# Machine-learning estimates for known or invented materials

ML-r²SCAN+rVV10 run on Na(110) deposited on Si-terminated W5Si3(110) (remark: this method failed a lab check) finished: work of interfacial separation per unit area = 1.4 J/m2
ML-r2SCAN meta-GGA run on LaIr5 on ZnS(110) finished: specific interface energy γi = -0.5 J/m2
ML-r2SCAN meta-GGA run on La2Zn2SiO7 (Cm) finished: isotopically pure average lattice thermal conductivity at 300 K (r2SCAN, BTE) = 2.5 W m-1 K-1
an ML model of the study of adsorption in HSE06 (starting from r²SCAN's structures) run on La4Sc2Te3S6 (P21/c), (10-1) surface finished: ΔE_O* (HSE06) = 0.6 eV
ML-r²SCAN+rVV10 run on amorphous Ge8In7Si63Se22 (remark: a learned potential made the glass) finished: mass density ρm = 3.7 g cm⁻³
ML-r²SCAN with HSE06 band edges run on YF3 (P6_3/m, no. 176), Mg_Y center (remark: further charges may be stable) finished: acceptor ionization energy (-/0) = 3.0 eV
ML-r²SCAN+rVV10 with HSE06 band edges run on monolayer ZrS3 on VTe2 (remark: this method failed a lab check) finished: electron injection barrier = 0.3 eV
ML-HSE06 with spin–orbit coupling run on Al0.9375Ga0.0625N/InSb on InN(0001) (remark: this method failed a lab check) finished: VBO (first layer relative to the second layer) = -1.7 eV
ML-r2SCAN meta-GGA run on Ni2P/ZnO(0001) interface finished: specific interface energy γi = 1.2 J/m2
ML-HSE06 hybrid DFT run on HfO2 (P2_1/c, no. 14), Nb_Hf center (remark: further charges may be stable) finished: (0/+) CTL above the VBM = 3.6 eV
ML-r2SCAN meta-GGA run on Rh5CuZn6 (Immm, no. 71) finished: G-modulus = 76 GPa
ML-r2SCAN meta-GGA run on Y5Ge3C (P6_3/mcm, no. 193) finished: ΔEf = -0.9 eV atom⁻¹